Estimated by a model fitted to DFT

[ML-predicted HSE06] ZrSiO4 (I41/amd), Ba_Si-Sr_Zr complex (remark: shallow levels aren't counted): -3/-4 thermodynamic level below the CBM = 3 eV
[ML-estimated HSE06] HfZrO4 (Pc), single N interstitial in the first coordination shell of the La-on-Hf substitution, an ordered alloy (remark: shallow levels aren't counted): charge transition level (0/-2) below the conduction band minimum = 2.85 eV
[ML-estimated HSE06] α-Al2O3 (R-3c), single Cu interstitial and a single Si atom replacing O on neighbouring sites (remark: shallow levels aren't counted): transition level below conduction band (+6/+5) = 6.88 eV
[ML-predicted HSE06] diamond cubic Si (Fd-3m), nearest-neighbor pair of interstitial Mn and Ag on the Si site (remark: shallow levels aren't counted): charge transition level (+1/0) below the conduction band minimum = 0.81 eV
[surrogate HSE06] bixbyite In2O3, substitutional Ca on the In site immediately neighbouring the F_i defect (remark: shallow levels aren't counted): E_C − ε(0/-1) = 1.7 eV
[ML-HSE06] β-Ga2O3, C_Ga-O_i pair (remark: shallow levels aren't counted): CBM-referenced depth of ε(+2/+1) = 3.02 eV
[ML-HSE06] h-BN (P63/mmc), Ba substituting for B in the first coordination shell of Hf at a site normally held by B (remark: shallow levels aren't counted): transition level below conduction band (-1/-2) = 0.42 eV
[ML-HSE06] alpha-quartz SiO2 (P3221), nearest-neighbor pair of an extra, interstitial O atom and a Li interstitial (remark: shallow levels aren't counted): E_C − ε(+1/0) = 5.08 eV
[estimated HSE06] quartz-type GeO2, one F atom in an interstitial position with the Ga-on-Ge substitution as its nearest neighbour (remark: shallow levels aren't counted): depth of the -1/-2 level below the CBM = 2.43 eV
[estimated HSE06] alpha-SnO (P4/nmm), one Si atom in place of a host Sn atom adjacent to Zn on the Sn sublattice (remark: shallow levels aren't counted): transition level below conduction band (0/-1) = 0.18 eV
[surrogate HSE06] rock-salt MgO, nearest-neighbour pair of an interstitial Ni atom and N on the O sublattice (remark: shallow levels aren't counted): depth of the +2/+1 level below the CBM = 5.02 eV
[estimated HSE06] monoclinic zirconia, defect pair of a vanadium interstitial defect and a Hf atom occupying a Zr lattice site (remark: shallow levels aren't counted): transition level below conduction band (-1/-2) = 0.06 eV
[ML-estimated HSE06] zinc-blende CdTe (F-43m), substitutional P on the Te sublattice next to substitutional Si on the Te sublattice (remark: shallow levels aren't counted): ε(-1/-3) measured down from the conduction band edge = 0.45 eV
[ML-HSE06] C (Fd-3m), O on C's site next to interstitial Cr (remark: shallow levels aren't counted): +1/0 thermodynamic level below the CBM = 2.82 eV
[surrogate HSE06] cubic Sc2O3 (Ia-3), nearest-neighbour configuration of the W-on-Sc substitution and the Ni interstitial (remark: shallow levels aren't counted): +3/+2 level below the conduction band minimum = 2.97 eV
[ML-predicted HSE06] rutile SnO2, interstitial Co in the first coordination shell of the Lu-on-Sn substitution (remark: shallow levels aren't counted): CBM-referenced depth of ε(+1/0) = 0.3 eV
[surrogate HSE06] rhombohedral LaAlO3, Sn on Al's site next to interstitial Co (remark: shallow levels aren't counted): energy of the +1/0 transition below the conduction band bottom = 0.66 eV
[ML-HSE06] wurtzite GaN (P63mc), nearest-neighbour configuration of a single Cr interstitial and the Al_Ga substitutional defect (remark: shallow levels aren't counted): E_C − ε(+2/+1) = 1.52 eV
[surrogate HSE06] cubic Y2O3, nearest-neighbour configuration of interstitial Cu and a single Ga atom replacing Y (remark: shallow levels aren't counted): transition level below conduction band (-1/-2) = 0.25 eV
[ML-HSE06] zinc-blende SiC, Ag on C's site next to Ga on Si's site (remark: shallow levels aren't counted): energy of the +1/0 transition below the conduction band bottom = 1.32 eV
[ML-estimated HSE06] β-Si3N4, Y_Si substitutional defect as a nearest neighbour of interstitial Cr (remark: shallow levels aren't counted): transition level below conduction band (0/-1) = 1.7 eV
[estimated HSE06] cuprite (Cu2O), Li at an interstitial site immediately neighbouring the Ti-on-Cu substitution (remark: shallow levels aren't counted): distance of the +1/0 level below the conduction band = 0.73 eV
[estimated HSE06] zinc-blende GaAs (F-43m), Cl_As-Te_As pair (remark: shallow levels aren't counted): CBM-referenced depth of ε(+3/+1) = 0.73 eV
[estimated HSE06] 2H-MoS2, Si on Mo's site next to interstitial Co (remark: shallow levels aren't counted): E_C − ε(0/-1) = 1.15 eV
[estimated HSE06] zinc-blende GaSb (F-43m), Cu substituting for Ga beside C at a Sb site (remark: shallow levels aren't counted): distance of the -2/-3 level below the conduction band = 0.27 eV
[ML-HSE06] hexagonal La2O3, C_i-O_i pair (remark: shallow levels aren't counted): 0/-2 level below the conduction band minimum = 1.9 eV
[estimated HSE06] monoclinic HfO2 (P21/c), Al_Hf-Te_O complex (remark: shallow levels aren't counted): E_C − ε(+5/+3) = 4.57 eV
[ML-estimated HSE06] crystalline InGaZnO4, with Ga and Zn ordered in rows, Hf-on-Ga substitution directly beside the Zn monovacancy (remark: shallow levels aren't counted): +2/+1 thermodynamic level below the CBM = 2.4 eV